crystal & functional & density [g/cm³] \\
\hline
amorphous Si14As3Te74Se9 (at.%) & an ML model of a learned potential & 4.99 \\
amorphous Al0.66Si0.34O0.87N0.53 & an ML model of a learned potential & 2.89 \\
amorphous Si0.84Sr0.16O1.18N0.44 & an ML model of a learned potential & 2.87 \\
amorphous Si39Al38Sc16La7 oxynitride with 11% N & an ML model of a learned potential & 3.16 \\